# Estimates from a network trained on simulations for materials that may not exist (not first-principles results)

Compound & Space group & Case & Method & Remark & Result \\
\hline
Ru(B) alloy at 600 K & - & - & ML-r2SCAN & - & grain boundary segregation free energy -1.66 eV \\
CsMgP (cesium magnesium phosphide) & P4/nmm & (001) facet & ML-r2SCAN & - & surface energy 0.08 J m⁻² \\
Nb9O21(TaO4) & C2 & - & ML-r2SCAN & - & electronic contribution to the dielectric constant from r2SCAN 5.29 \\
CoZr4(PB4)6 & P21/c & - & ML-r2SCAN & - & predicted energy gap 0.00 eV \\
Sr3LaTi4N8 (strontium lanthanum titanium nitride) & P4mm & - & ML-r2SCAN & - & bulk resistivity at room temperature 59 μΩ-cm \\
SrTaF7 (strontium tantalum fluoride) & P21/m & La dopant on a Sr site & ML-HSE06 & further charges may be stable & donor level (+1/0) above Ev 6.69 eV \\
intermetallic Rb2LiAlBi2 & Ibam & - & ML-r2SCAN+rVV10 & - & effective mass of holes 0.66 m_0 \\
zinc titanium nitride(100) slab & Pna21 & - & ML-r2SCAN+rVV10 & - & surface energy 1.92 J m⁻² \\
Mo5Ge3 (110)/K2Se (111) stack & - & - & ML-r2SCAN+rVV10 & this method failed a lab check & interfacial work of separation 0.68 J m⁻² \\
Ru3W–a-Al2O3 interface, with 4.5 interfacial O atoms per nm² & - & - & ML-r2SCAN & a learned potential made the glass & ideal work of separation with unrelaxed surfaces 1.89 J m⁻² \\
intermetallic BaSr2Ga & Cm & - & ML-r2SCAN & - & plasma energy ħω_p 1.45 eV \\
ThOSe (001)/BeS (110) stack & - & - & ML-r2SCAN+rVV10 & this method failed a lab check & interfacial work of separation 0.21 J m⁻² \\